Estimated by a model fitted to DFT

1. cubic TmAu(100) with a cubic cobalt monosilicide (100) overlayer: ML-predicted r2SCAN+rVV10 separation work 3.37 J m⁻²
2. tetragonal lutetium orthovanadate (100) with a chalcopyrite silver gallium telluride (101) overlayer: ML-predicted r2SCAN+rVV10 separation work 0.3 J m⁻²
3. orthorhombic vanadium monoboride (010) with an orthorhombic scandium monosilicide (010) overlayer: ML-predicted r2SCAN+rVV10 separation work 3.16 J m⁻²
4. iridium(001) coating on rhombohedral trifluoride-structured aluminum fluoride (01−12): ML-predicted r2SCAN+rVV10 (remark: this method failed a lab check: a work of adhesion's change between two substrates) ideal work of separation (W_sep) 0.44 J m⁻²
5. lead(001) coating on scheelite-structured strontium molybdate (001): ML-predicted r2SCAN+rVV10 (remark: this method failed a lab check: a work of adhesion's change between two substrates) ideal work of separation (W_sep) 0.32 J m⁻²
6. hexagonal beryllium(0001) with a tetragonal yttrium tetraboride (100) overlayer: ML-predicted r2SCAN+rVV10 separation work 2.1 J m⁻²
7. P4/mmm TiAl(001) on I-43d Y2C3(100): ML-predicted r2SCAN+rVV10 separation work 3.7 J m⁻²
8. Pm-3m YPd3(111) on I4/mmm In(101): ML-predicted r2SCAN+rVV10 separation work 2.34 J m⁻²